None of the values below was calculated or measured; each is a machine-learned estimate of what the named method would yield. Some random noise has been added.

For a vacancy of Te next to Li on Zn's site in ZnTe (F-43m), the surrogate HSE06 binding energy Eb (> 0 is attractive) for neutral defects is 2.37 eV.
The binding energy (neutral defects, energy released on pairing) for a complex of F at the Se position and Cl at the Se position in 2H-WSe2, according to surrogate HSE06, is about 0.8 eV.
The binding energy of the complex (isolated defects minus complex) for neutral pair from neutral constituents for a lithium interstitial defect paired with an aluminum interstitial defect (Li_{i}–Al_{i}) in Ge, according to surrogate HSE06, is about 1.2 eV.
System: the vacancy-dopant cluster InSnV in diamond cubic Si (Fd-3m) (remark: all defects neutral); functional: surrogate HSE06; total cluster binding energy: 2.7 eV.
The surrogate r2SCAN value of the segregation energy (energy change on moving the dopant from inside the semiconductor to its most stable interface site) for Mg substituting for Si placed at the a-AlO1.29N0.14-on-Si(001) interface (remark: an idealized interface; a learned potential made the glass) is about -2.24 eV.
Question: For Fe on N's site next to interstitial Co in Si2N2O (Cmc21), what is the pairing energy (neutral defects, energy cost of separating the pair) in surrogate HSE06? Answer: 3.8 eV.
The association energy (isolated defects minus complex) for neutral defects that surrogate HSE06 assigns to a complex of H at an interstitial site and a substitutional Fe impurity at the Sn site in rutile tin dioxide is 2.8 eV.
Property: interfacial work of separation; system: the Sn(100)/YF3(010) interface after the addition of a sheet density of 8.1e14 S atoms per cm² (remark: this method failed a lab check: a work of adhesion's change between two substrates); surrogate r2SCAN+rVV10 value: 0.29 J/m².
For the zinc-boron pair (Zn_Zr–B_i) in ZrSiO4 (I4_1/amd), we find the surrogate HSE06 pairing energy for neutral defects (energy cost of separating the pair) to be 7.68 eV.
Entry for Rh(111)/Ti-terminated Ti3SiC2(0001) with 3.5e14 atoms/cm² of C between film and substrate (remark: not checked against measurements): surrogate r2SCAN work of separation (relaxed separated slabs minus the joined interface, per unit area, with the impurity on its preferred side) = about 5.5 J/m².
Here the minimum segregation energy (interface minus semiconductor interior, at the most favourable site) for substitutional Ga at the plane of contact between Zr (hcp) and Ge(111) (remark: an idealized interface) is given by surrogate r2SCAN as -0.8 eV.
